Predictions of a model fitted to DFT for materials that may not exist (not simulated directly):

According to ML-r²SCAN+rVV10 shifted to the HSE06 gap, K2SrPbBr6 (space group P21/c) has a maximum theoretical PV efficiency for a 0.5-micrometer-thick absorber (direct absorption only) of 0.0 %.

At the ML-r²SCAN shifted to the HSE06 gap level, Ag5BF8 (space group I-4, #82) shows a maximum theoretical PV efficiency for a 0.5-micrometer-thick absorber (direct absorption only) of 3.5 %.

At the ML-r²SCAN shifted to the HSE06 gap level, LuHSe (space group P-6m2, #187) shows a maximum theoretical PV efficiency for a 0.5-micrometer-thick absorber (direct absorption only) of 4.4 %.

At the ML-r²SCAN shifted to the HSE06 gap level, CdRbF3 (space group R3c, #161) shows a maximum theoretical PV efficiency for a 0.5-micrometer-thick absorber (direct absorption only) of 0.1 %.